Estimated by a model fitted to DFT

{"formula": "h-boron nitride", "case": "As–N complex (As_N–N_B)", "xc": "estimated HSE06", "complex binding energy (isolated defects minus complex) for E_F at the VBM [eV]": 1.85}
{"formula": "HfO2", "sg": "Pca21", "case": "C on O's site next to W on Hf's site", "xc": "ML-predicted HSE06", "complex binding energy (isolated defects minus complex) for neutral pair from neutral constituents [eV]": 3.14}